ML-r2SCAN meta-GGA gives the (0001) surface plane of rhombohedral CsZr4N5 (cesium zirconium nitride) in #166 a work function of 2.3 eV. ML-r2SCAN meta-GGA predicts that the (010) surface plane of orthorhombic Sc2PtAs (scandium platinum arsenide) in #63 has a work function of 4.4 eV. ML-r2SCAN meta-GGA gives the tetragonal C2HfLa2N2Zr(116) surface in #107 a work function of 2.5 eV. ML-r2SCAN meta-GGA gives the (101) surface of TmMn12 in I4/mmm a work function of 3.8 eV. ML-r2SCAN meta-GGA predicts that the (001) surface of HfTi2Pd4As4 in Pm has a work function of 4.6 eV. ML-r2SCAN meta-GGA predicts that the (010) surface plane of orthorhombic HoScIn intermetallic in #62 has a work function of 3.7 eV. ML-r2SCAN meta-GGA predicts that the (110) surface plane of tetragonal Nb4MnSi (niobium manganese silicide) in #124 has a work function of 3.9 eV. ML-r2SCAN+rVV10 gives the (11-23) surface plane of rhombohedral Hf2BiP (hafnium bismuth phosphide) in #160 a work function of 4.1 eV.